Machine-learning estimates for materials that may not exist

Calculations on a La3TaO7(001)/InN(11-20) heterostructure with ML-r²SCAN+rVV10 with HSE06 band edges yield a conduction band offset (film relative to the substrate) of 3.21 eV.
Calculations on magnesium metaborate (MgB2O4) [No. 62] (absolute temperature 300 K) with ML-r²SCAN yield a percentage of κ_lat carried by phonon coherences of 8.8.
With ML-r²SCAN, we obtain for Ni12Ag3Ge [P4/mmm] a reflectance (λ = 633 nm) of 66.8 %.
With ML-r²SCAN, we obtain for Zn6GeWSe8 [No. 164] a F_vib(100 K) of 20.7 meV/atom.
With ML-r²SCAN, we obtain for PaTe [No. 194] an elastic constant C13 of 69 GPa.
With ML-r²SCAN+rVV10, we obtain for BaLa4Se5 [No. 12] an unscreened Drude plasma frequency ħω_p of 3.84 eV.
Calculations on Ca4GeAs3 [Pmmm] with ML-r²SCAN+rVV10 yield a real part of the relative permittivity at 633 nm of 3.9.
Calculations on ScNiIr2 [No. 119] with ML-r²SCAN yield an imaginary part of the dielectric constant due to interband transitions at 3 eV of 19.5.
With ML-r²SCAN+rVV10 shifted to the HSE06 gap, we obtain for Y2TlSe4Br [No. 12] a photon energy hν at the 10 per micron onset of direct absorption of 2.42 eV.
With ML-r²SCAN, we obtain for Pt2Cu2AgGa2 [C2/m] an atomic volume of 14.3 Å³/atom.
With ML-r²SCAN+U, we obtain for AgPt3O6 [No. 65] an imaginary part of the dielectric constant due to interband transitions at 0.75 eV of 1.62.
Calculations on MgHgGe2P4 [No. 82] with ML-r²SCAN yield a hole polaron coupling constant (Froehlich alpha) of 0.264.